Estimates, from a fitted model

Table. ML-estimated fundamental band gap [eV].
K2NdCu3Te4 = 1.16
LaCu0.4Na0.6TeO = 2.29
K2TbO3 = 4.04
K3PO4 = 6.10
RbHg4Al5F12 = 3.66
BaTlAsSe3 = 1.69
TiGeO3 = 2.27
AgCd2InSe4 = 1.14
K8ZrN4 = 1.44
V2Se2O3 = 0.80
Y0.98Fe0.02O0.7H1.6 = 2.10
Cs4Pb(PBr3)4 [Pca2_1] = 2.26
EuY2O4 = 2.74
Rb3PS4 [Pnma] = 3.66
N0.02B1.98O3 = 5.39
Ca0.86Lu0.14O = 6.28